A fitted model's guesses for real and hypothetical materials (not calculations):

Q: What does ML-r²SCANh give for monoclinic Zn2Ti3O8 [#12]?
A: The predicted least direct gap is 3.8 eV.

Q: What does ML-r²SCAN+U give for rhombohedral Be7NiIr2O12 [#155]?
A: The vibrational free energy (50 K) is 97 meV/atom.